Machine-learning estimates, not calculations

Compound, Symmetry, System, Functional, Result
HfO2, Pca21, "interstitial N next to interstitial vanadium (V, which isn't a vacancy)", ML-estimated HSE06 hybrid DFT, binding energy (positive if they attract) (between neutral defects) 2.47 eV
hexagonal SiC (silicon carbide), "P63mc, #186", "V_Si-mediated As_Si diffusion, 4H, -1 charge state", ML-r2SCAN meta-GGA, migration barrier 4.01 eV